| crystal | theory | free energy of segregation to grain boundaries [eV] |
|---|---|---|
| solid solution of magnesium in tungsten at a temperature of 600 K | ML-r²SCAN | -0.77 |
| In in Co at 500 K | ML-r²SCAN | -0.68 |
| solid solution of germanium in nickel at a temperature of 400 K | ML-r²SCAN | -0.39 |
| solid solution of palladium in tungsten at a temperature of 700 K | ML-r²SCAN | -1.49 |
| solid solution of indium in rhodium at a temperature of 650 K | ML-r²SCAN | -0.53 |
| Sr in Ni at 750 K | ML-r²SCAN | -2.17 |
| solid solution of hydrogen in platinum at a temperature of 800 K | ML-r²SCAN | -0.12 |
| solid solution of molybdenum in nickel at a temperature of 550 K | ML-r²SCAN | -0.28 |
| solid solution of rhenium in tungsten at a temperature of 600 K | ML-r²SCAN | -0.57 |
| solid solution of arsenic in molybdenum at a temperature of 500 K | ML-r²SCAN | -1.27 |
| Tl in Pt at 850 K | ML-r²SCAN | -0.42 |
| solid solution of cadmium in copper at a temperature of 500 K | ML-r²SCAN | -0.51 |
| Os in Ta at 450 K | ML-r²SCAN | -0.40 |
| Tl in Mo at 900 K | ML-r²SCAN | -1.31 |
| solid solution of oxygen in tantalum at a temperature of 550 K | ML-r²SCAN | -1.39 |
| solid solution of iodine in aluminum at a temperature of 800 K | ML-r²SCAN | -1.76 |
| Y in an hcp Co matrix (T = 700 K) | ML-r²SCAN | -1.36 |
| solid solution of gallium in gold at a temperature of 800 K | ML-r²SCAN | -0.29 |
| Se in Ir at 550 K | ML-r²SCAN | -1.42 |
| P in Al at 400 K | ML-r²SCAN | -0.63 |
| Au in Cu at 900 K | ML-r²SCAN | -0.32 |
| Sb in Mo at 550 K | ML-r²SCAN | -1.15 |
| H in Al at 900 K | ML-r²SCAN | -0.18 |